the GaN/In0.3125Ga0.6875N heterojunction (substrate: In0.1Ga0.9N(0001)) was studied in ML-HSE06 + spin-orbit coupling (remark: this method failed a lab check), where its electron barrier from the first layer into the second equals -0.8 eV.
Within ML-hybrid DFT (HSE06), LiZn2F5 [C2] is found to have a predicted band gap of 6.5 eV.
SrPdHf2Ga4 [R-3m] was studied in ML-DFT (r2SCAN), where its formation energy equals -0.5 eV/atom.
Within an ML model of a learned potential, amorphous Ga35Si26Se39 is found to have a density of 4.2 g/cm³.
Within ML-r2SCAN+rVV10, the monoclinic ZnV2O6(001)/α-Po(100) interface, lattice match 2 (remark: this method failed a lab check) is found to have a work of separation of 0.3 J/m².
In2Sb3Te6Pb6 [P-31m] was studied in ML-r2SCAN+rVV10, where its predicted band gap equals 0.0 eV.
Within ML-r2SCAN+rVV10, C10H9N3O2S [P-1] is found to have a hole mass of 8 m_e.
Within ML-DFT (r2SCAN), TaMnP [I41/amd] is found to have a plasma frequency of 2.8 eV.
Within ML-DFT (r2SCAN), CaAg2Au2 [P-3m1] is found to have a predicted band gap of 0.0 eV.
Sc6SbIO14F2 [C2/m] was studied in ML-G0W0 with spin-orbit coupling, where its predicted band gap equals 4.9 eV.
Within ML-r2SCAN+rVV10 with HSE06 band edges, Rh(001)/TeO2(100) is found to have an electron barrier of 2.2 eV.
amorphous Si37N23H32O8 (2.303 g/cm3) was studied in ML-DFT (r2SCAN) (remark: a learned potential made the glass), where its static dielectric constant equals 6.9.
InAl2As3 [Ccc2] was studied in ML-HSE06 with spin-orbit coupling where it matters, averaged at 300 K, over all directions, where its mean hole mass in HSE06 equals 0.5 mₑ.
Within ML-r2SCAN with HSE06's shift, amorphous 74ZnO-26TiO2 (mol%) (remark: a learned potential made the glass; this method failed a lab check) is found to have a predicted Tauc gap of 3.6 eV.
ZnCu7TePb7O28 [P31m] was studied in ML-DFT (r2SCAN), where its predicted band gap equals 0.0 eV.
Within ML-r2SCAN+rVV10, Sm4Ge3S12 [R3c] (at 300 K) is found to have an isotopically pure lattice thermal conductivity of 0.5 W/(m K).
Within ML-HSEsol, Mg2SbCl [R-3m] is found to have a static dielectric constant of 17.
Within ML-r2SCAN+rVV10 with HSE06 band edges, the Al(110)–ML WSSe (S side down) interface (remark: this method failed a lab check) is found to have an electron barrier of 0.3 eV.
Within an ML model of the study of a defect (r2SCAN, against HSE06's band edges), Ti(i) in NiNb2O6 [C2/c] (remark: further charges may be stable) is found to have a defect's formation energy in mid-gap, under the growth that favours it of -0.7 eV.
Within ML-DFT (r2SCAN), the a-Al2O3–crystalline Ta3NbN4 interface (remark: a learned potential made the glass; this method failed a lab check) is found to have an effective work function of 5.0 eV.
amorphous Ge55As3Se42 was studied in ML-r2SCAN+rVV10 (remark: a learned potential made the glass), where its Young's modulus equals 37 GPa.
Sr2ZnCr2GeP2 [I-4m2] was studied in ML-DFT (r2SCAN), where its shear modulus equals 36 GPa.
Within an ML model of the study of adsorption in HSE06 (starting from r2SCAN's structures), the (114) face of RuAl3 [I4/mmm] is found to have an adsorption energy of O by HSE06 of -1.5 eV.
Al3Sc(111)/MgB2(10−11) was studied in ML-r2SCAN+rVV10 (remark: this method failed a lab check), where its work of separation equals 2.3 J/m².
Within ML-r2SCAN with hybrid band edges, ML WSe2 with an a-Ba0.8Ge0.2O1.2 overlayer (remark: a learned potential made the glass; this method failed a lab check) is found to have an electron barrier of 2.6 eV.
V(N)^{0} in Zr2TiN2 [Immm] (nitrogen-rich environment) was studied in ML-DFT (r2SCAN), where its formation energy equals 4.2 eV.
Zn(0001)/Nb2O5(110) was studied in ML-r2SCAN+rVV10 (remark: this method failed a lab check), where its work of separation equals 0.6 J/m².
ScTiS [P4/nmm] was studied in ML-DFT (r2SCAN), where its bulk modulus equals 110 GPa.
Na8TiAs4 [Fd-3m] was studied in ML-G0W0 with spin-orbit coupling, where its predicted band gap equals 2.2 eV.
Within ML-DFT (r2SCAN), the (0001) face of Ce2NiRh3 [R-3m] is found to have a work function of 2.8 eV.
EuCo2Br8 [C2/m] was studied in ML-r2SCAN+U+rVV10, where its predicted band gap equals 0.0 eV.
Within ML-DFT (r2SCAN), Ho2OsGa2 [C2/m] is found to have a resistivity at 300 K of 84 μΩ cm.